Estimates from a network trained on simulations for known or invented materials (not first-principles results)

With ML-r2SCAN, we obtain for an YGa2/InP(001) stack an interface energy of -0.15 J/m2.

Calculations on a ScGe/GaP(001) stack with ML-r2SCAN yield an interface energy of -0.25 J/m2.

With ML-r2SCAN, we obtain for a HfSi/AlSb(001) stack an interface energy of 1.32 J/m2.

Calculations on a ZrSi/AlGaN2(000-1) stack with ML-r2SCAN yield an interface energy of 0.64 J/m2.

With ML-r2SCAN, we obtain for Pt2Ga3 on BeTe(110) an interface energy of 0.88 J/m2.

With ML-r2SCAN, we obtain for a Gd/N-terminated diamond(110) stack an interface energy of 2.80 J/m2.

With ML-r2SCAN, we obtain for a NbGe2/CdSe(10-10) stack an interface energy of 1.13 J/m2.

Calculations on a WNi4/Ga2AsSb(110) stack with ML-r2SCAN yield an interface energy of 0.65 J/m2.